I41/a NbO2(101) on Fm-3m CdO(100) by ML-r2SCAN+rVV10 with HSE06 band edges → band offset VBM(NbO₂) − VBM(CdO) 1.23 eV
film of NaCl(100) on MgTe(112̄0) by ML-r2SCAN+rVV10 with HSE06 band edges → band offset VBM(NaCl) − VBM(MgTe) -2.93 eV